Values estimated by a neural network (not calculations).

Compound  Space group  Functional  Direction-averaged linear expansion coefficient αL(300 K) computed with the r2SCAN functional [10⁻⁶/K]
Zn3In3Si6Rh2  P3m1, trigonal  ML-r2SCAN, quasi-harmonic to first order  12.7